Approximate values from a learned model for possibly hypothetical materials (not first-principles results):

CaAl5Zn4 (P4/mmm) was studied in ML-r2SCAN, where its elastic constant (C13) equals 52 GPa.

Within ML-r2SCAN, KGdP2O7 (C2/c) is found to have an estimated least direct gap of 5.0 eV.